Output of a DFT surrogate for materials that may not exist (not calculations):

C4H4N6(010) in Fdd2, #43 (from the bulk band edges) was studied in ML-hybrid DFT (HSE06), where its IP equals 7.6 eV.

the GaS(0001)/BeSe(110) interface was studied in ML-r²SCAN+rVV10 with HSE06 band edges, where its valence band offset (film relative to the substrate) equals 0.3 eV.

Ca16Y24ZnPd23 in Amm2, #38 was studied in ML-DFT (r2SCAN), where its estimated bandgap energy equals 0.0 eV.

La2Zr2O7(110) in Ama2, #40 was studied in ML-DFT (r2SCAN), where its IP equals 5.9 eV.

Within ML-HSE06 + spin-orbit coupling, the Si0.15625Ge0.84375–Si0.3125Ge0.6875 heterointerface, (001) orientation, at the in-plane lattice constant of GaAs (remark: this method failed a lab check) is found to have a conduction band offset (second layer relative to the first layer) of -0.1 eV.

Within an ML model of a dielectric-dependent hybrid + spin-orbit coupling, the β-AlGaO3–β-Al1.5In0.5O3 heterointerface, (010) orientation, at the in-plane lattice constant of β-Al0.5In0.25Ga1.25O3 (remark: this method failed a lab check) is found to have a conduction band offset (second layer relative to the first layer) of -0.3 eV.

Within ML-r²SCAN+rVV10 with HSE06 band edges, Pm-3m YMg(110) on R-3 MgTiO3(01-12) (remark: this method failed a lab check) is found to have an n-SBH of 0.8 eV.

MgZn3O6 in P21/c was studied in ML-r²SCAN+U, where its bulk modulus B equals 139 GPa.

Bi2O3(10-14) in P6_3/mmc, #194 was studied in ML-DFT (r2SCAN), where its IP equals 4.9 eV.

CsK2AlO3 in P2_1, #4 was studied in ML-DFT (r2SCAN), where its ε_∞ (r2SCAN) equals 2.8.

Within ML-r²SCAN+rVV10, the (011) surface of Fe2Ga in Fddd is found to have a surface formation energy of 2.1 J/m2.

Within ML-hybrid DFT (HSE06), Os2MgSiTeS3 in Cm, #8 is found to have a high-frequency dielectric constant of 10.

Within ML-r²SCAN+rVV10, ZnSeF6(10-11) in R-3, #148 (from the bulk band edges) is found to have an IP of 7.9 eV.

Within ML-DD-RSH-CAM, a vacant O site in NaInTi3O8 in P3m1, #156 (remark: further charges may be stable) is found to have a (0/1-) charge transition level above the VBM of 4.8 eV.

Within ML-DFT (r2SCAN), crystalline Ti3MoC4 in contact with a-Al2O3, with 2 interfacial O atoms per nm² (remark: a learned potential made the glass) is found to have a work per unit area to separate the interface without relaxation of 2.5 J/m2.

Within ML-DFT (r2SCAN), a-Si0.86Ca0.14O1.218N0.428 (remark: a learned potential made the glass) is found to have a static dielectric constant of 6.4.

Within ML-HSE06 + spin-orbit coupling, the In0.5Al0.5As0.9375Sb0.0625–In0.625Al0.375As0.5Sb0.5 heterointerface, (001) orientation, at the in-plane lattice constant of GaSb (remark: this method failed a lab check) is found to have a conduction band offset (second layer relative to the first layer) of 0.2 eV.

Within ML-hybrid DFT (HSE06), InNbO4(110) in C2/c, #15 (from the bulk band edges) is found to have an IP of 7.5 eV.

an a-Ti0.7Lu0.3O1.56N0.39/InGaAs2 stack was studied in ML-r²SCAN with hybrid band edges (remark: a learned potential made the glass; this method failed a lab check), where its conduction band offset (insulator relative to the semiconductor) equals 1.4 eV.

the CaAl2/Ga2AsP(110) metal-semiconductor junction was studied in ML-DFT (r2SCAN), where its γ_int equals -0.1 J/m2.

The (100) surface of AgGaAl4Te8 in C2 (from the bulk band edges) was studied in ML-r²SCAN+rVV10, where its IP equals 5.4 eV.

Within ML-DFT (r2SCAN), Sc3FeCu4 in R-3m, #166 is found to have a G of 36 GPa.

YbCl2(0001) in P-3m1, #164 was studied in ML-r²SCAN+rVV10, where its surface formation energy equals 0.1 J/m2.

Within ML-DFT (r2SCAN), the amorphous SiO2/HfO2 interface with 10.9×10¹⁴ cations per cm² (50% Mg, 50% Y) added as an oxide layer (remark: a learned potential made the glass; this method failed a lab check; the HfO2 is largely crystalline) is found to have a shift in threshold voltage of -0.37 V.

Within ML-hybrid DFT (HSE06), a-(La2O3)0.51(Al2O3)0.49 (remark: a learned potential made the glass) is found to have an estimated electronic band gap taking tail states into account of 5.1 eV.

Within ML-DFT (r2SCAN), the (112) surface of CaCoSi3 in I4mm is found to have a vacuum work function of 4.0 eV.

Within ML-r²SCAN+rVV10, CsAuSe4 in C2/c, #15 is found to have an average electron effective mass of 0.7 m_0.

a-As83Te17 was studied in ML-DFT (r2SCAN) (remark: a learned potential made the glass), where its static dielectric constant equals 19.

Within ML-DFT (r2SCAN), Ca/Pt site exchange in CaPt3Ge in P4/nmm, #129 (charge: 0) is found to have a total energy change on exchanging the positions of two nearby atoms of 3.0 eV.

Within ML-r²SCAN+rVV10, Ag(001) on CoSi(110) (FeSi structure) (remark: this method failed a lab check) is found to have an interface separation energy of 2.1 J/m2.

the BaHBr(101)/Ca3SnO(110) interface was studied in ML-r²SCAN+rVV10 (remark: this method failed a lab check), where its work of separation per unit area equals 0.6 J/m2.

Hg10Bi2As6S7O45 in P-3, #147 was studied in ML-DFT (r2SCAN), where its G equals 24 GPa.